Neural-network predictions for materials that may not exist (not first-principles results):

With ML-r2SCAN, we obtain for Ga in Ag at 550 K a free energy of segregation to grain boundaries of -0.19 eV.
With ML-r2SCAN, we obtain for N dissolved in Cu at 450 K a free energy of segregation to grain boundaries of -0.66 eV.
With ML-r2SCAN, we obtain for As in W at 450 K a free energy of segregation to grain boundaries of -1.90 eV.
With ML-r2SCAN, we obtain for Os in Ta at 550 K a free energy of segregation to grain boundaries of -0.38 eV.